Machine-learning estimates, not calculations

Within ML-HSE06, P on Te's site next to interstitial Cu in ZnTe (F-43m) is found to have a binding energy (positive if they attract) (between neutral defects) of 2.81 eV.